Surrogate-model predictions

surrogate HSE06 run on HfZrO4 (Pc), La_Hf-V_Hf pair, an ordered alloy (remark: shallow levels aren't counted) finished: -1/-2 level relative to the VBM = 1.89 eV
estimated HSE06 run on α-quartz SiO2, single Hf atom replacing Si next to one Cd atom in place of a host Si atom (remark: shallow levels aren't counted) finished: ε(+1/0) above the valence band maximum = 0.23 eV